Within ML-r2SCAN+rVV10, orthorhombic TeO$_{3}$ [Ama2] is found to have an estimated band gap of 1.65 eV.